# Predictions of a model fitted to DFT for possibly hypothetical materials

ML-r2SCAN with HSE06's shift predicts that amorphous Ti/Sr-doped Nb2O5 (16 cation % Ti and 3 cation % Sr) (remark: a learned potential made the glass; this method failed a lab check) has a predicted band gap energy by the Tauc method of 4.1 eV.
ML-DFT-r2SCAN gives Na4GaSc2Si3O12Br (Cc) a r2SCAN-BTE orientationally averaged lattice thermal conductivity at room temperature in the isotopically pure limit of 2.2 W/m·K.
ML-DFT-HSE06 predicts that Os3Pb2Se10 (Cmmm) has a predicted energy gap of 0.0 eV.
ML-DFT-r2SCAN gives amorphous (Si0.74Hf0.26)O2 (remark: a learned potential made the glass) an ε(0) of 5.9.